formula	symmetry	system	method	remark	result
ScTi5In2 intermetallic	Amm2	-	ML-r²SCAN	-	unscreened plasma frequency 1.72 eV
Ti5ZnAl3 intermetallic	P63/mcm	(11-20) slab	ML-r²SCAN	-	work function Φ 4.36 eV
CaGa2As2 (11-20) on a CaF2 (110) substrate	-	-	ML-r²SCAN+rVV10	this method failed a lab check	work of separation 0.73 J/m²
Cmc21 ZrGeTe4(010) on Fd-3m Si(110)	-	-	ML-r²SCAN+rVV10 with HSE06 band edges	-	valence band offset E_v(ZrGeTe4) − E_v(Si) 0.31 eV
CoNiPd4	Cmmm	-	ML-HSE06	-	predicted bandgap energy 0.00 eV
MnTi4Co5 intermetallic	P4/mmm	-	ML-r²SCAN	-	shear modulus 98 GPa
FeNi3 (100) deposited on tetragonal BaTiO3 (100)	-	-	ML-r²SCAN+rVV10 with HSE06 band edges	this method failed a lab check	n-type Schottky barrier height 0.27 eV
YVO4	Cmcm	(010) surface	ML-r²SCAN+U	-	valence band maximum below the vacuum level 8.01 eV
Re/ZnO (0001) stack	-	-	ML-r²SCAN	-	interface energy 1.24 J/m²
amorphous Si86Sr12Mg2 oxide	-	-	ML-r²SCAN+rVV10	a learned potential made the glass	ΔE_form -3.02 eV/atom
La8As3Se5	R-3m	-	ML-HSE06	-	predicted bandgap energy 0.00 eV
Ca2Cu4Al5 intermetallic	Fmmm	-	ML-r²SCAN	-	K_0 80 GPa
YNi2Pd2 intermetallic	P4/nmm	-	ML-r²SCAN	-	K_0 143 GPa
Ir7Si2 (iridium silicide)	P-31m	-	ML-r²SCAN	-	K_0 324 GPa
Cs3TaSe4 (cesium tantalum selenide)	I-43m	-	ML-HSE06	-	predicted bandgap energy 3.29 eV
bilayer HfCu2S4	-	-	ML-r²SCAN+rVV10	this method failed a lab check	work of separation 0.353 J/m²
PdAu6Zn2	C2/m	-	ML-r²SCAN	-	K_0 147 GPa
Pt3Sn (111) bonded to SrSnO3 (001)	-	-	ML-r²SCAN+rVV10 with HSE06 band edges	-	n-type Schottky barrier height 0.85 eV
Cs4Mn3AsF15	Pmmn	-	ML-HSE06	-	electronic contribution to the dielectric constant 2.18
Bi3AlO6 (bismuth aluminum oxide)	Ibca	-	ML-r²SCAN	-	effective mass (holes) 2.11 m_0
Ba2GaGeN	P21/m	B on Ge's site	ML-HSE06	further charges may be stable	(-1/0) charge transition level above the VBM 0.26 eV
C2Ba2Sb	Cc	-	ML-r²SCAN+rVV10	-	predicted bandgap energy 0.23 eV
BeHoCo4O7 (beryllium holmium cobalt oxide)	Cmc21	-	ML-r²SCAN+U	-	electron effective mass m* 13.4 m_0
SrZn2Cu2SnPd11	P-62m	-	ML-r²SCAN	-	shear modulus 41.2 GPa